Surrogate-model predictions

Formula	Space group	Case	Theory	Result
HfZrO4	Pc	one In atom in place of a host Hf atom paired with the Al_Hf substitutional defect at nearest-neighbour distance, an ordered alloy	surrogate HSE06	binding energy (positive if they attract) (Al_Hf(0) + In_Hf(0) → Al_Hf–In_Hf(0)) 1.3 eV
orthorhombic Si2N2O	-	nearest-neighbour pair of the In-on-Si substitution and a single N vacancy	estimated HSE06	energy gain upon In_Si(-1) + v_N(0) → In_Si–v_N(-1) 1.55 eV
α-quartz SiO2	-	Be atom at an interstitial site paired with a F_i interstitial	ML-estimated HSE06	binding energy with pair and constituents neutral 3.86 eV
quartz-type GeO2	-	S_O-Na_i pair	surrogate HSE06	binding energy for E_F pinned at the conduction band's bottom 0.64 eV
monoclinic ZrO2	-	phosphorus at a zirconium site paired with interstitial oxygen	estimated HSE06	binding energy (Fermi level at the host's own trapped hole's level) 0.14 eV
hexagonal La2O3	-	extra, interstitial F atom beside substitutional Cl on the O sublattice	surrogate HSE06	complex binding energy with E_F at mid-gap 0.58 eV
θ-Al2O3	C2/m	Fe on Al's site next to Zn on Al's site	estimated HSE06	binding energy for Fe_Al(-1) + Zn_Al(-1) → Fe_Al–Zn_Al(-2) -0.48 eV
4H-SiC	-	F_C-Ga_C complex	ML-predicted HSE06	complex binding energy for total charge +1 1.83 eV
HfSiO4	I41/amd	single Fe atom replacing Hf with substitutional Hf on the O site as its nearest neighbour	ML-HSE06	association energy for Fe_Hf(-2) + Hf_O(-2) → Fe_Hf–Hf_O(-4) 0.69 eV
alpha-Ge	-	Y on Ge's site next to Zn on Ge's site	estimated HSE06	binding energy (positive if they attract) (Fermi level at mid-gap) -0.43 eV
C	Fd-3m	In_C-Cl_i pair	ML-HSE06	stabilization energy of the pair in In_C(-1) + Cl_i(-1) → In_C–Cl_i(-2) 0.39 eV
antiferrodistortive SrTiO3	-	one Cu atom in place of a host Ti atom and one Cu atom in place of a host Ti atom side by side	ML-estimated HSE06	binding energy of the neutral pair 0.75 eV
bulk 2H-WS2	-	Br_S-Zn_W pair	ML-predicted HSE06	energy gain upon Br_S(+1) + Zn_W(-1) → Br_S–Zn_W(0) 0.98 eV
monoclinic HfO2	-	interstitial Ni in the first coordination shell of the As_Hf substitutional defect	ML-estimated HSE06	binding energy of the complex formed via As_Hf(+1) + Ni_i(+1) → As_Hf–Ni_i(+2) 0.38 eV
rutile SnO2	P42/mnm	C-on-Sn substitution and the Ca_Sn substitutional defect on neighbouring sites	ML-HSE06	energy released by the reaction C_Sn(0) + Ca_Sn(-1) → C_Sn–Ca_Sn(-1) 1.44 eV
cubic ZnSe	-	nearest-neighbour pair of a single Cu interstitial and a single La atom replacing Zn	estimated HSE06	binding energy (positive if they attract) (between neutral defects) 0.87 eV
crystalline InGaZnO4, with Ga and Zn ordered in rows	-	F-on-O substitution and one Cd atom in place of a host Ga atom on neighbouring sites	estimated HSE06	complex binding energy with E_F at the conduction band's bottom 0.7 eV
zinc-blende CdTe	F-43m	W on the Cd site paired with substitutional Y on the Cd sublattice	surrogate HSE06	energy released by the reaction W_Cd(0) + Y_Cd(+1) → W_Cd–Y_Cd(+1) 0.14 eV
beta-Si3N4	-	Al_Si-Na_i complex	ML-predicted HSE06	energy gain upon Al_Si(0) + Na_i(+1) → Al_Si–Na_i(+1) 0.17 eV
bulk hexagonal BN	-	N vacancy and the Ba-on-B substitution on neighbouring sites	ML-estimated HSE06	binding energy, neutral complex from neutral partners 6.43 eV
wurtzite ZnO	-	F in place of one O atom beside substitutional As on the O sublattice	estimated HSE06	pair binding energy (As_O(0) + F_O(+1) → As_O–F_O(+1)) 0.21 eV
cuprite Cu2O	-	Cl on O's site next to interstitial K	ML-predicted HSE06	binding energy for E_F pinned at the valence band's top -0.39 eV
β-Ga2O3	-	nearest-neighbour pair of substitutional Li on the Ga site and Ba on the Ga sublattice	ML-HSE06	binding energy with the Fermi level at the conduction band's bottom -0.38 eV
wurtzite AlN	-	Mn_Al substitutional defect with one H atom in an interstitial position as its nearest neighbour	ML-HSE06	binding energy when E_F lies at mid-gap 1.31 eV